Approximate values: calculated results with some random noise added.

With approximate DFT (r2SCAN), the energy of the highest-lying transition state in which the impurity atom moves for diffusion of Ni-site Cr via Ni vacancies in nickel monosilicide (Pnma, orthorhombic) is 2.09 eV.
In the case of S migration by the vacancy mechanism in InP (F-43m, zinc-blende, on P's site, paired with a vacancy of P, charge 0), the energy of the highest-lying transition state in which the impurity atom moves from approximate DFT (r2SCAN) is about 1.9 eV.
Within approximate DFT (r2SCAN), the energy of the highest-lying transition state in which the impurity atom moves for diffusion of Zr-site In via Zr vacancies in zirconium nitride (Fm3̄m, rock-salt) comes to about 1.70 eV.
Within the approximate DFT (r2SCAN) approximation, the energy of the highest-lying transition state in which the impurity atom moves for diffusion of La-site Mg via La vacancies in lanthanum oxide (P3̄m1, hexagonal, q = -4) (remark: The guest and the vacancy have formal charges of one sign, so they may repel, and be kept together only by the definition) takes the value about 1.13 eV.
Within approximate DFT (r2SCAN), the energy of the highest-lying transition state in which the impurity atom moves for Si migration by the vacancy mechanism in Mo (Im-3m, bcc, on Mo's site, paired with a vacancy of Mo) comes to 0.1 eV.
For a system consisting of diffusion of Co-site vanadium via Co vacancies in cobalt (P6₃/mmc, hcp), the approximate DFT (r2SCAN) energy of the highest-lying transition state in which the impurity atom moves is about 0.22 eV.
Checked the approximate hybrid DFT (HSE06) energy of the highest-lying transition state in which the impurity atom moves for Al migration by the vacancy mechanism in TiO2 (P42/mnm, rutile, on Ti's site, paired with a vacancy of Ti, charge -5) (remark: The guest and the vacancy have formal charges of one sign, so they may repel, and be kept together only by the definition) and got 1.7 eV.
